Estimates for ideal, clean interfaces

film of tetragonal Pt2Si(100) on cubic TiPtSn(100)
functional: estimated r²SCAN+rVV10
remark: this method failed a lab check: work of separation
work of separation: 2.7 J/m2

film of chalcopyrite AgGaTe2(101) on half-Heusler TmNiSb(110)
functional: estimated r²SCAN+rVV10
work of separation: 1.3 J/m2

F-43m GaP(111)A on P-3m1 BaMg2P2(0001)
functional: estimated r²SCAN+rVV10
work of separation: 1.1 J/m2

Sr(001)–GeO2(100) (rutile structure) interface
functional: estimated r²SCAN+rVV10
remark: this method failed a lab check: a work of adhesion's change between two substrates
work of separation: 2.4 J/m2

P21/c Sr2B2O5(001) on Fm-3m CeO2(110)
functional: estimated r²SCAN+rVV10
work of separation: 1.9 J/m2

film of SiC(110) (F-43m) on cubic BaF2(110)
functional: estimated r²SCAN+rVV10
work of separation: 1.4 J/m2

film of α-Ga(100) on trigonal BaMg2P2(0001)
functional: estimated r²SCAN+rVV10
remark: this method failed a lab check: work of separation
work of separation: 1.1 J/m2

film of cubic Ba3SnO(110) on cubic GaAs(110)
functional: estimated r²SCAN+rVV10
remark: this method failed a lab check: work of separation
work of separation: 1 J/m2